Estimated by a model fitted to DFT

At the surrogate hybrid DFT (HSE06) level, the scandium-gallium pair (Sc_Si–Ga_Si) in low quartz (SiO2) (remark: shallow levels aren't counted) shows a transition level above valence band (+1/0) of 0.53 eV.

According to ML-predicted hybrid DFT (HSE06), vanadium at an interstitial site paired with sulfur on the oxygen site in baddeleyite (ZrO2) (remark: shallow levels aren't counted) has a transition level below conduction band (+7/+5) of 4.3 eV.

According to ML-estimated hybrid DFT (HSE06), the lithium-chromium pair (Li_i–Cr_i) in monoclinic Ga2O3 has a binding energy (positive if they attract) (between neutral defects) of 0.3 eV.

At the surrogate hybrid DFT (HSE06) level, the silicon-lanthanum pair (Si_i–La_Si) in diamond cubic Si (Fd-3m) (remark: shallow levels aren't counted) shows a transition level above valence band (+3/+1) of 0.27 eV.

According to ML-estimated hybrid DFT (HSE06), silver interstitial migration in ordered zincblende Si0.5Ge0.5 (neutral) has a migration barrier of 0.5 eV.

At the ML-hybrid DFT (HSE06) level, Bi on C's site next to Si on C's site in 4H-SiC (P63mc) (remark: shallow levels aren't counted) shows a transition level above valence band (+3/+2) of 0.14 eV.

According to estimated hybrid DFT (HSE06), the manganese-potassium pair (Mn_i–K_i) in sinoite (Si2N2O) has a binding energy (positive if they attract) (K_i(-1) + Mn_i(-1) → K_i–Mn_i(-2)) of 0.06 eV.

According to ML-predicted hybrid DFT (HSE06), the lithium-antimony pair (Li_i–Sb_Zn) in zincite (ZnO) has a binding energy (positive if they attract) (Sb_Zn(+2) + Li_i(+1) → Sb_Zn–Li_i(+3)) of -1.03 eV.

At the estimated hybrid DFT (HSE06) level, the bromine-beryllium pair (Br_N–Be_B) in h-BN (P63/mmc) shows a binding energy (positive if they attract) (Be_B(-1) + Br_N(+2) → Be_B–Br_N(+1)) of 3.14 eV.

According to ML-estimated hybrid DFT (HSE06), C on O's site next to interstitial O in α-Al2O3 (R-3c) has a binding energy (positive if they attract) (C_O(+3) + O_i(0) → C_O–O_i(+3)) of 3.62 eV.

At the surrogate hybrid DFT (HSE06) level, the zinc-silicon pair (Zn_Al–Si_Al) in w-AlN shows a binding energy (positive if they attract) (Si_Al(+1) + Zn_Al(-1) → Si_Al–Zn_Al(0)) of 0.64 eV.

At the surrogate hybrid DFT (HSE06) level, the nitrogen-carbon pair (N_i–C_i) in cubic In2O3 (remark: shallow levels aren't counted) shows a transition level above valence band (+5/+3) of 0.29 eV.

According to ML-predicted hybrid DFT (HSE06), Br on As's site next to Ge on Ga's site in zinc-blende GaAs (F-43m) has a binding energy (positive if they attract) (Br_As(0) + Ge_Ga(+1) + 2 e⁻ → Br_As–Ge_Ga(-1)) of 0.43 eV.

According to surrogate hybrid DFT (HSE06), the tin-fluorine pair (Sn_Zn–F_O) in Ga1 In1 O4 Zn1 (P2/m) (an ordered alloy) (remark: shallow levels aren't counted) has a transition level above valence band (+3/+1) of 2.43 eV.

At the surrogate hybrid DFT (HSE06) level, Hf on Si's site next to P on Si's site in β-Si3N4 (P63/m) shows a binding energy (positive if they attract) (Hf_Si(0) + P_Si(-1) → Hf_Si–P_Si(-1)) of 1.05 eV.

According to surrogate hybrid DFT (HSE06), the vacancy-scandium pair (V_Zr–Sc_Hf) in ordered Hf0.5Zr0.5O2 (Pc) (an ordered alloy) has a binding energy (positive if they attract) (Sc_Hf(-1) + v_Zr(0) → Sc_Hf–v_Zr(-1)) of 0.35 eV.

According to ML-hybrid DFT (HSE06), Re on Mo's site next to Te on S's site in 2H-MoS2 (P63/mmc) has a binding energy (positive if they attract) (Re_Mo(0) + Te_S(0) → Re_Mo–Te_S(0)) of 0 eV.

According to estimated hybrid DFT (HSE06), the oxygen-carbon pair (O_i–C_Te) in cubic CdTe has a binding energy (positive if they attract) (C_Te(-2) + O_i(+1) → C_Te–O_i(-1)) of 1.19 eV.

According to ML-predicted hybrid DFT (HSE06), the lithium-carbon pair (Li_Hf–C_Hf) in ferroelectric orthorhombic HfO2 has a binding energy (positive if they attract) (C_Hf(+1) + Li_Hf(0) → C_Hf–Li_Hf(+1)) of 1.56 eV.

According to ML-DFT (r2SCAN), Se migration by the interstitial mechanism in GeO2 (P3121) (α-quartz, charge -2) has a migration barrier of 0.64 eV.

According to ML-predicted hybrid DFT (HSE06), As on S's site next to As on Zn's site in zinc-blende ZnS (F-43m) has a binding energy (positive if they attract) (As_S(+1) + As_Zn(+1) → As_S–As_Zn(+2)) of 0.39 eV.

At the surrogate hybrid DFT (HSE06) level, W on La's site next to Y on La's site in hexagonal La2O3 (P-3m1) (remark: shallow levels aren't counted) shows a transition level below conduction band (+1/0) of 1.03 eV.

At the ML-predicted hybrid DFT (HSE06) level, the lithium-oxygen pair (Li_i–O_C) in cubic diamond (C) (remark: shallow levels aren't counted) shows a transition level above valence band (+2/+1) of 0.21 eV.

At the ML-hybrid DFT (HSE06) level, the carbon-lanthanum pair (C_i–La_Ga) in wurtzite GaN (P63mc) shows a binding energy (positive if they attract) (Fermi level at the conduction band's bottom) of 0.5 eV.